Machine-learning estimates, not calculations

estimated DFT-HSE06 gives Sb(Si)-Va(Si) in 4H-carborundum (space group #186) an E_bind for Fermi energy at the valence band edge (positive means attraction) of 0.22 eV.